Learned estimates of DFT results for known or invented materials

When K2La2Mo3S16 (P2_12_12_1, No. 19) is calculated with ML-r²SCAN, the transverse sound velocity is 2.0 km s⁻¹.

We ran ML-r²SCAN on TbFeO (P4/nmm) and found that its transverse sound velocity is 2.6 km s⁻¹.